Estimates from a network trained on simulations for real and hypothetical materials (not simulated directly)

ML-r2SCAN run on Au3Se4 [Cmmm] finished: absorption cross section per unit volume of a small sphere in water from 400 to 700 nm = 19.1 μm²/μm³